compound  method  valence-band offset (film minus the substrate) [eV]
trigonal ZrS2(0001) on rhombohedral Sb2Te3(0001)  ML-r²SCAN+rVV10 with HSE06 band edges  -1.48
chalcopyrite ZnSnSb2(110) on orthorhombic MgB7(011)  ML-r²SCAN+rVV10 with HSE06 band edges  0.70
hexagonal GaS(0001) on tetragonal ZnP2(001), coincidence cell 2  ML-r²SCAN+rVV10 with HSE06 band edges  -1.00
orthorhombic La3TaO7(110) on cubic Ge(110)  ML-r²SCAN+rVV10 with HSE06 band edges  -3.09
trigonal PtS2(0001) on rhombohedral CsICl2(11-20)  ML-r²SCAN+rVV10 with HSE06 band edges  0.62
tetragonal InGaSb2(100) [zincblende (110)] on tetragonal Si3Ge(112) [diamond structure (110)]  ML-r²SCAN+rVV10 with HSE06 band edges  0.12
rhombohedral AlF3(01-12) on orthorhombic BaMgF4(010)  ML-r²SCAN+rVV10 with HSE06 band edges  -0.93
P42/mnm MgF2(100) on Pna21 ZnSiN2(010)  ML-r²SCAN+rVV10 with HSE06 band edges  -3.85
cubic Si(100) on cubic BeSe(110)  ML-r²SCAN+rVV10 with HSE06 band edges  1.40
anti-Ruddlesden-Popper Ca4P2O(001) on trigonal Te(10-10)  ML-r²SCAN+rVV10 with HSE06 band edges  -0.53
orthorhombic BaB2Se6(001) on orthorhombic Sr2In2O5(100)  ML-r²SCAN+rVV10 with HSE06 band edges  0.04
cubic PbS(100) on α-SeO2(100)  ML-r²SCAN+rVV10 with HSE06 band edges  4.44
trigonal CaMg2As2(0001) on tetragonal BaTiO3(100)  ML-r²SCAN+rVV10 with HSE06 band edges  3.07
Fm-3m NaCl(100) on P42/mnm SnO2(100)  ML-r²SCAN+rVV10 with HSE06 band edges  0.50
rhombohedral Bi2Se3(0001) on cubic Ge(100)  ML-r²SCAN+rVV10 with HSE06 band edges  -0.89
cubic AlAs(100) on tetragonal ZnGeAs2(100), coincidence cell 2  ML-r²SCAN+rVV10 with HSE06 band edges  -0.74
cubic BaSe(100) on tetragonal PtS(101)  ML-r²SCAN+rVV10 with HSE06 band edges  -0.67
P-4m2 InGaP2(001) [zincblende (100)] on R3m MoS2(0001)  ML-r²SCAN+rVV10 with HSE06 band edges  0.73
antifluorite Na2O(111) on tetragonal Ga2AsP(100) [zincblende (110)]  ML-r²SCAN+rVV10 with HSE06 band edges  -0.12
trigonal BaMg2As2(10-11) on cubic CuI(100)  ML-r²SCAN+rVV10 with HSE06 band edges  0.41
monoclinic HfSe3(001) on cubic Rb2PbCl6(110)  ML-r²SCAN+rVV10 with HSE06 band edges  2.12
I-42d CuAlS2(110) on P-4m2 CdZnTe2(100) [zincblende (110)]  ML-r²SCAN+rVV10 with HSE06 band edges  -0.50
cubic BaSe(100) on cubic C(111)  ML-r²SCAN+rVV10 with HSE06 band edges  -0.06
SiO2(100) (P4_32_12) on hexagonal PbI2(0001)  ML-r²SCAN+rVV10 with HSE06 band edges  -2.37